Surrogate-model predictions

| compound | functional | W_sep [J m⁻²] |
|---|---|---|
| Fm-3m Fe3Al(100) on P-421c Pd4Se(110) | ML-predicted r2SCAN+rVV10 | 4.17 |